Surrogate-model predictions

compound  method  remark  ideal work of separation [J/m²]
Cmmm Ta5B6(010) on R-3m Ba2PCl(10-14)  ML-predicted r²SCAN+rVV10  this method failed a lab check: work of separation  1.97